1. Au13CrSi3S16 (space group P-43n): ML-DFT (r2SCAN) enthalpy of formation -0.26 eV atom⁻¹
2. Ni(111) on SrF2(111) (fluorite type): ML-r2SCAN+rVV10 with HSE06 band edges E_c − E_F at the interface 3.50 eV
3. Mg2NbRh3 (space group P4/mmm): ML-DFT (r2SCAN) plasma frequency 3.46 eV
4. MnCrI3Cl2 (space group Cmm2): ML-r2SCAN+U hole eff. mass 1.52 m_e
5. CaSi2Al2O8 (space group Pnma), 300 K: ML-DFT (r2SCAN) isotopically pure lattice thermal conductivity 5.0 W/(m K)
6. P63mc CdS(0001)A on Pnma GdGaO3(110): ML-r2SCAN+rVV10 with HSE06 band edges (remark: 4f levels left out) ΔE_v (CdS relative to GdGaO3) 1.64 eV
7. Pd7PtN2 (space group Fm-3m), (110) face: ML-DFT (r2SCAN) E_surf 1.51 J m⁻²
8. Mg5Ga4Ge5 (space group C222): ML-r2SCAN+rVV10 bulk elastic modulus 61 GPa
9. Y3CoO6 (space group Cmc21): ML-hybrid DFT (HSE06) predicted band gap 3.11 eV
10. AgMg(110) on SrF2(111) (fluorite type): ML-r2SCAN+rVV10 with HSE06 band edges E_c − E_F at the interface 2.28 eV
11. MgTiSn2O7 (space group C2/m): ML-hybrid DFT (HSE06) predicted band gap 4.18 eV
12. Pd (space group P6/mmm), dilute La solute: ML-DFT (r2SCAN) enthalpy of dissolution of the solute from its elemental form -2.81 eV